ML estimates for materials that may not exist (not simulated directly)

* Y3AsO7 (C2221), neutral As vacancy, As-rich: ML-r²SCAN unrelaxed defect formation energy 13.5 eV
* InAl2P3 (Cc), neutral Al vacancy, Al-rich: ML-r²SCAN unrelaxed defect formation energy 5.4 eV
* Sr2Ca4Zn2Pt5 (Immm), neutral Zn vacancy, Zn-rich: ML-r²SCAN unrelaxed defect formation energy 1.52 eV
* TaCo₂ (I4/mmm, no. 139), Va_Co× defect, Co-rich limit: ML-r²SCAN unrelaxed defect formation energy 1.90 eV
* CaCoGa2 (Pnma), neutral Ca vacancy, Ca-rich: ML-r²SCAN unrelaxed defect formation energy 2.66 eV
* BaLu₂O₄ (I4₁/a, no. 88), Va_Ba× defect, Ba-rich limit: ML-r²SCAN unrelaxed defect formation energy 9.4 eV
* ordered In₀.₂₅Al₀.₇₅As (P-43m, no. 215), Va_As× defect, As-rich limit: ML-r2SCAN+rVV10 unrelaxed defect formation energy 4.66 eV
* BaRh₃B₂ (P6/mmm, no. 191), Va_Rh× defect, Rh-rich limit: ML-r²SCAN unrelaxed defect formation energy 2.99 eV